Machine-learning estimates, not calculations

Formula; Method; Remark; Interfacial work of separation [J/m^2]
ThS2(100) (Pnma)/MoTe2(0001) (P63/mmc) junction; estimated r2SCAN+rVV10; -; 0.26
BN(111)A (F-43m)/CaCd2As2(0001) (P-3m1) junction; estimated r2SCAN+rVV10; -; 1.12
LaNi2(111) (Fd-3m)/BaPd(010) (Cmcm) junction; estimated r2SCAN+rVV10; -; 1.22
La(111) on TiSi(001) (FeB structure); estimated r2SCAN+rVV10; this method has passed no lab check, and failed one on pairs that react; 2.51
YPd3(111) (Pm-3m)/Li(111) (Im-3m) junction; estimated r2SCAN+rVV10; -; 1.97
FePd(101) (P4/mmm)/Al(100) (Fm-3m) junction; estimated r2SCAN+rVV10; -; 3.73
CoGa3(111) (P42/mnm)/Li(111) (Im-3m) junction; estimated r2SCAN+rVV10; -; 1.99
Ta(110) (Im-3m)/BaZrO3(110) (Pm-3m) junction; estimated r2SCAN+rVV10; this method failed a lab check: work of separation; 2.02